Estimates, from a fitted model

Each compound, then its ML-estimated bulk modulus K [gigapascals]
cesium calcium zinc bromide Cs3CaZnBr7 is 14.9
Cr-Fe-Ir compound CrFeIr is 221
cesium thulium fluoride CsTmF4 is 42.1
FeH2SeO5 is 45.0
cadmium zinc aluminum sulfide Cd0.99Zn0.01Al2S4 [I-4] is 46.2
ErP12Si4 [Im-3] is 73
lanthanum magnesium phosphide LaMg2P2 [I4/mmm] is 63
Ba-Ca-Pt compound Ba2CaPt2 is 44.8
Ho-Mo compound Ho2Mo is 68
gallium chromium sulfide GaCrS3 is 44.2
Zn(GeN)2 is 104
calcium tetraboride (CaB4) is 153
CaTi0.4Si1.6O5 is 120
hafnium indium sulfide Hf4InS8 is 58
calcium strontium telluride Ca0.5Sr0.5Te is 38.6
GeTa2O6 is 142